Surrogate-model predictions

formula & symmetry & case & functional & remark & charge-state transition level (3-/4-) referenced to the VBM [eV] \\
\hline
polar orthorhombic HfO2 & Pca2_1 & Ti–Ca defect pair (Ti_Hf–Ca_Hf) & ML-hybrid DFT (HSE06) & shallow levels aren't counted & 5.57 \\